Estimates, from a fitted model

For each compound: ML-estimated longitudinal sound velocity [km/s]; ML-estimated formation energy [eV/at.]; ML-estimated shear modulus μ [GPa]
BaGeS₃ is 3.67, -1.37, 15.8